Estimates, from a fitted model

For each compound: ML-estimated Debye temperature θ_D [kelvin]; ML-estimated formation enthalpy [eV/atom]; ML-estimated isotropic shear modulus [GPa]; ML-estimated bulk modulus [GPa]; ML-estimated mean atomic volume [Å^3]
MgPt3C: 209 -0.32 61 200 13.83
BaPtMg2: 200 -0.59 19.3 40 25.9
Sr3P2: 264 -1.20 21.4 42 30.5
CdTiNi2Sb2: 299 -0.46 46.3 100 18.49
Ti2CSe: 621 -1.21 108 170 13.44
Hf2Co: 210 -0.35 33.8 110 18.01
TeBaS3: 205 -1.06 15.7 28 28.4
Si2RhPt: 371 -0.73 90 210 14.18
Sr2Ga3Ir: 236 -0.56 30.9 63 22.7
Mo0.8W0.2Te2: 188 -0.27 26.6 37 25.0
SmCoSn: 276 -0.55 42.8 90 21.0
Mg3Al2Si6O18: 748 -3.24 71 160 11.85
BiClS0.8O0.2 [P4/nmm]: 171 -0.82 19.1 36 23.9
HfAs2 (hafnium diarsenide): 347 -0.85 73 130 18.55
Co1.42Fe0.58CrGa: 396 -0.15 70 180 12.05
Li2ErGe2: 332 -0.63 41.0 62 17.96